formula; space group; functional; predicted VBM–CBM gap [eV]
SrTi₂O₅ (strontium titanium oxide); #62; ML-r2SCAN; 3.50
intermetallic MnRhGaSn; #216; ML-r2SCAN; 0.00